Rough figures, taken from calculations and perturbed at random

| crystal | symmetry | system | functional | remark | result |
|---|---|---|---|---|---|
| m-HfO2 | - | Ca(Hf)–N(O) complex | approximate DFT-HSE06 | the host may rearrange around Ca_Hf–N_O(+4); Ca_Hf–N_O(+4) may not be converged; the host may rearrange around Ca_Hf(0) | complex binding energy (isolated defects minus complex) for Ca(Hf)× + N(O)•••• -> (Ca(Hf)-N(O))•••• 1.97 eV |
| diamond-cubic Ge | Fd-3m | Al(Ge)–Ga(Ge) complex | approximate DFT-HSE06 | - | complex binding energy (isolated defects minus complex) for Al(Ge)′ + Ga(Ge)′ -> (Al(Ge)-Ga(Ge))′′ -0.97 eV |
| anatase TiO2 | I41/amd | Al on Ti's site next to Y on Ti's site | approximate DFT-HSE06 | the host may rearrange around Y_Ti(+1) | complex binding energy (isolated defects minus complex) for Al(Ti)′ + Y(Ti)• -> (Al(Ti)-Y(Ti))× 0.99 eV |
| diamond cubic Si | Fd-3m | As(Si)–Ga(Si) complex | approximate DFT-HSE06 | - | complex binding energy (isolated defects minus complex) for Fermi level at the valence band maximum 0.78 eV |
| h-BN | - | C(B)–V(N) complex | approximate DFT-HSE06 | C_B–v_N can rearrange into a lower defect | complex binding energy (isolated defects minus complex) for C(B)× + V(N)× -> (C(B)-V(N))× 2.26 eV |
| wurtzite GaN | - | Be(Ga)–Mn(Ga) complex | approximate DFT-HSE06 | - | complex binding energy (isolated defects minus complex) for Be(Ga)′ + Mn(Ga)• -> (Be(Ga)-Mn(Ga))× 0.29 eV |
| wurtzite ZnO | P63mc | Ag on Zn's site next to Ga on Zn's site | approximate DFT-HSE06 | - | complex binding energy (isolated defects minus complex) for Ag(Zn)× + Ga(Zn)• -> (Ag(Zn)-Ga(Zn))• 0.3 eV |
| zinc-blende ZnSe | F-43m | In(Zn)–N(Se) complex | approximate DFT-HSE06 | - | complex binding energy (isolated defects minus complex) for neutral pair from neutral constituents 3.32 eV |
| alpha-CaF2 | - | Na(Ca)–V(Ca) complex | approximate DFT-HSE06 | the host may rearrange around Na_Ca–v_Ca(0); the host may rearrange around v_Ca(0) | complex binding energy (isolated defects minus complex) for neutral pair from neutral constituents 0.5 eV |
| alpha-Al2O3 | R-3c | C(Al)–Hf(Al) complex | approximate DFT-HSE06 | C_Al–Hf_Al(0) has rearranged away from the named sites | complex binding energy (isolated defects minus complex) for neutral pair from neutral constituents 3.56 eV |
| HfZrO4 | Pc | C on O's site next to Y on Zr's site, an ordered alloy | approximate DFT-HSE06 | - | complex binding energy (isolated defects minus complex) for C(O)••• + Y(Zr)′ -> (C(O)-Y(Zr))•• 0.71 eV |
| bixbyite In2O3 | - | C(O)–Zr(In) complex | approximate DFT-HSE06 | C_O–Zr_In(+2) has rearranged away from the named sites | complex binding energy (isolated defects minus complex) for C(O)•• + Zr(In)• + e⁻ -> (C(O)-Zr(In))•• -0.49 eV |
| MgO | Fm-3m | Ga on Mg's site next to a vacancy of O | approximate DFT-HSE06 | - | complex binding energy (isolated defects minus complex) for neutral pair from neutral constituents 1.17 eV |
| monoclinic ZrO2 | - | Hf(Zr)–V(O) complex | approximate DFT-HSE06 | - | complex binding energy (isolated defects minus complex) for Hf(Zr)× + V(O)•• -> (Hf(Zr)-V(O))•• 0.33 eV |
| 2H-WS2 | - | Mo(W)–V(W) complex | approximate DFT-HSE06 | - | complex binding energy (isolated defects minus complex) for Mo(W)× + V(W)× -> (Mo(W)-V(W))× -0.05 eV |
| wurtzite AlN | P63mc | Zn on Al's site next to Zn on Al's site | approximate DFT-HSE06 | - | complex binding energy (isolated defects minus complex) for Zn(Al)′ + Zn(Al)′ -> (Zn(Al)-Zn(Al))′′ -0.83 eV |
| alpha-quartz SiO2 | P3221 | Mg on Si's site next to interstitial Na | approximate DFT-HSE06 | the host may rearrange around Mg_Si–Na_i(+1); the host may rearrange around Mg_Si(0) | complex binding energy (isolated defects minus complex) for Mg(Si)× + Na(i)• -> (Mg(Si)-Na(i))• 1.5 eV |
| C | Fd-3m | S on C's site next to interstitial C | approximate DFT-HSE06 | - | complex binding energy (isolated defects minus complex) for S(C)•• + C(i)× -> (S(C)-C(i))•• 0.85 eV |
| hexagonal GeO2 | - | Hf(Ge)–Y(Ge) complex | approximate DFT-HSE06 | Hf_Ge–Y_Ge(0) is lower with its parts further apart; Y_Ge can rearrange into a lower defect | complex binding energy (isolated defects minus complex) for Hf(Ge)× + Y(Ge)× -> (Hf(Ge)-Y(Ge))× 0.44 eV |
| 4H-SiC | P63mc | B on Si's site next to Be on Si's site | approximate DFT-HSE06 | - | complex binding energy (isolated defects minus complex) for B(Si)′ + Be(Si)′ -> (B(Si)-Be(Si))′′ -0.04 eV |
| 2H-MoS2 | P63/mmc | F on S's site next to a vacancy of Mo | approximate DFT-HSE06 | - | complex binding energy (isolated defects minus complex) for F(S)× + V(Mo)′′ -> (F(S)-V(Mo))′′ 2.26 eV |
| tetragonal SrTiO3 | - | V(O)–V(Ti) complex | approximate DFT-HSE06 | sensitive to the host's soft mode; the perfect host can distort, which the reference lacks; the host may rearrange around v_O–v_Ti(0); the host may rearrange around v_Ti(0); v_Ti can rearrange into a lower defect | complex binding energy (isolated defects minus complex) for neutral pair from neutral constituents 4.92 eV |
| ZrSiO4 | I41/amd | V(O)–V(O) complex | approximate DFT-HSE06 | - | complex binding energy (isolated defects minus complex) for neutral pair from neutral constituents 0.54 eV |
| zinc-blende GaAs | F-43m | Be(Ga)–Be(Ga) complex | approximate DFT-HSE06 | - | complex binding energy (isolated defects minus complex) for Fermi level in the middle of the gap -0.28 eV |
| zinc-blende Si0.5Ge0.5 | - | V(Si)–F(i) complex, compositionally ordered alloy | approximate DFT-HSE06 | v_Si–F_i(+1) can rearrange into a lower defect; F_i(+1) can rearrange into a lower defect; F_i can rearrange into a lower defect | complex binding energy (isolated defects minus complex) for Fermi level at the valence band maximum 1.68 eV |
| hexagonal La2O3 | P-3m1 | N(O)–Sr(La) complex | approximate DFT-HSE06 | the host may rearrange around N_O–Sr_La(+2); the host may rearrange around N_O(+3); N_O(+3) may not be converged | complex binding energy (isolated defects minus complex) for N(O)••• + Sr(La)′ -> (N(O)-Sr(La))•• 0.92 eV |
| alpha-SnO | P4/nmm | vacancy of O next to a vacancy of Sn | approximate DFT-HSE06 | - | complex binding energy (isolated defects minus complex) for Fermi level at the conduction band minimum 0.69 eV |
| zinc-blende CdTe | F-43m | H(i)–H(i) complex | approximate DFT-HSE06 | - | complex binding energy (isolated defects minus complex) for Fermi level at the valence band maximum -0.19 eV |
| InGaZnO4 | P2/m | Mg(Zn)–O(i) complex, compositionally ordered alloy | approximate DFT-HSE06 | - | complex binding energy (isolated defects minus complex) for Mg(Zn)× + O(i)′′ -> (Mg(Zn)-O(i))′′ 0 eV |
| β-Si3N4 | - | Mg(Si)–Si(N) complex | approximate DFT-HSE06 | - | complex binding energy (isolated defects minus complex) for Mg(Si)′′ + Si(N)′ -> (Mg(Si)-Si(N))′′′ -0.84 eV |
| CuAu-I ordered InGaAs2 | P-4m2 | S on As's site next to a vacancy of In, an ordered alloy | approximate DFT-HSE06 | v_In can rearrange into a lower defect | complex binding energy (isolated defects minus complex) for S(As)• + V(In)′ -> (S(As)-V(In))× 0.8 eV |